Surrogate-model predictions

## 4H-SiC, F on the C site paired with an extra, interstitial Cu atom
surrogate HSE06 results
remark: shallow levels aren't counted
+4/+2 charge-state transition energy above the VBM: 0.16 eV

## monoclinic HfO2, nearest-neighbour pair of one Ta atom in place of a host Hf atom and the Cu_i defect
ML-HSE06 results
binding energy for Ta_Hf(0) + Cu_i(-1) → Ta_Hf–Cu_i(-1): 0.52 eV